According to ML-r2SCAN, the (301) surface of Ba3V4(PO4)6 (P21) has a DFT-r2SCAN adsorption energy of atomic carbon of 4.0 eV.
At the ML-BEEF-vdW, on RPBE's structures level, the (0001) surface of Mg3Pd (R-3m) shows a BEEF-vdW hydrogen adsorption energy E_ads of -0.2 eV.
According to ML-r2SCAN, the (100) surface of NdZn3 (Fm-3m) has a DFT-r2SCAN adsorption energy of atomic sulfur of -2.7 eV.
At the ML model of the study of adsorption in HSE06+D4 (starting from r2SCAN+rVV10's structures) level, the orthorhombic WNiCu2Ba8 (0 3 1) surface (Pmn2_1) shows an energy change on hydrogen adsorption using the HSE06 hybrid functional with Grimme's D4 dispersion of -0.8 eV.
According to ML-r2SCAN, the orthorhombic Ga5IrTi6 (1 1 0) surface (Immm) has a DFT-r2SCAN adsorption energy of atomic hydrogen of -0.8 eV.
At the ML-r2SCAN level, the tetragonal AgMo6C (1 0 1) surface (I4mm) shows a DFT-r2SCAN adsorption energy of atomic hydrogen of -1.0 eV.
At the ML model of the study of adsorption in HSE06+D4 (starting from r2SCAN's structures) level, the (10-11) surface of CeAl4V3NiGe7 (R-3m) shows an E_ads of HCOO (HSE06+D4) of -2.7 eV.
According to ML-r2SCAN, the (010) surface of Mg4TiPd5 (Cmmm) has a DFT-r2SCAN adsorption energy of atomic sulfur of -1.6 eV.
At the ML model of the study of adsorption in HSE06+D4 (starting from r2SCAN's structures) level, the orthorhombic InPtGe (1 5 0) surface (Cmce) shows an energy change on sulfur adsorption using the HSE06 hybrid functional with Grimme's D4 dispersion of -0.7 eV.
At the ML model of the study of adsorption in HSE06 (starting from r2SCAN+rVV10's structures) level, the orthorhombic CaAs2 (2 1 0) surface (Pna2_1) shows a HSE06 adsorption energy of CO of -0.4 eV.
At the ML-RPBE level, the rhombohedral Ru4La3Ge (0001) surface (R-3m) shows an E_ad of O using RPBE of -1.2 eV.
According to ML-RPBE, the tetragonal Ta2K3O7 (1 1 4) surface (I4/mmm) has an E_ad of H using RPBE of -2.1 eV.
At the ML-RPBE level, the rhombohedral Al4IrRuNi2 (10-14) surface (R-3m) shows an OH adsorption energy (RPBE) of -0.6 eV.
According to ML-RPBE, the trigonal KSiS3 (0001) surface (P-31m) has an E_ad of H using RPBE of 1.0 eV.
According to an ML model of the study of adsorption in HSE06 (starting from r2SCAN+rVV10's structures), the tetragonal Ga3BiTe2 (1 0 1) surface (I4/mmm) has a sulfur adsorption energy calculated with the HSE06 hybrid functional of -0.2 eV.
At the ML model of the study of adsorption in HSE06+D4 (starting from r2SCAN's structures) level, the (10-11) surface of Zr (P63/mmc) shows an E_ads of CO (HSE06+D4) of -3.9 eV.